A fitted model's guesses for known or invented materials.

According to ML-r2SCAN+rVV10, monolayer WSi2N4 contacted by Ta2Se has an unrelaxed interfacial cleavage energy of 0.35 J m⁻².
According to ML-r2SCAN+rVV10, monolayer ZrS3 on TiC(100) has an unrelaxed interfacial cleavage energy of 0.43 J m⁻².
At the ML-r2SCAN+rVV10 level, monolayer SnO contacted by Co (0001) shows an unrelaxed interfacial cleavage energy of 1.58 J m⁻².
According to ML-r2SCAN+rVV10, monolayer GaTe contacted by RuAl (110) has an unrelaxed interfacial cleavage energy of 1.36 J m⁻².